Rough figures, taken from calculations and perturbed at random.

This section concerns zinc oxide (10−10) (wurtzite type) with an aluminum(001) overlayer (remark: this method failed its lab check), whose work of separation in approximate r²SCAN+rVV10 is 1.61 J m-2.
Within the approximate HSE06 + spin-orbit coupling approximation, the shift in the Schottky barrier for electrons for B for Si in plane 5 (site 8, with 4 Si as neighbours) at a contact of amorphous Ti0.50Si0.50 on Si, wide sample 1 takes the value about 0.6 eV.
For reference, the approximate HSE06 metastable E_c − ε(-1/0) for the (Zn_Ga–S_O) defect complex in β-Ga₂O₃ is about 2.05 eV.
Q: What is the approximate HSE06 binding energy E_b for N_O⁺² + W_In⁺³ ⇌ (N_O-W_In)⁺⁵ (energy released on pairing) for the (W_In–N_O) defect complex in cubic In₂O₃ (remark: the host may rearrange around N_O–W_In(+5); N_O–W_In(+5) may not be converged)? A: about -1.36 eV.
The approximate r2SCAN prediction for the energy barrier for migration within the (0 0 1) plane of interstitial platinum diffusion in 4H-SiC (P6₃mc, No. 186, +2 charge state) is about 2.04 eV.
The entry for the Be_Al defect in α-Al₂O₃ (R-3c, No. 167) records the approximate HSE06 ε(0/+1) − E_v as 1.05 eV.
Estimated unrelaxed W_sep for crystalline Mo3ScN4 on amorphous Al2O3 (remark: a learned potential made the glass) (approximate r2SCAN): about 1.7 J m-2.
